Predictions of a model fitted to DFT for possibly hypothetical materials.

| compound | functional | remark | predicted Eg excluding tail states [eV] |
|---|---|---|---|
| amorphous Si13Te59Se28 | ML-DFT-HSE06 | a learned potential made the glass | 1.54 |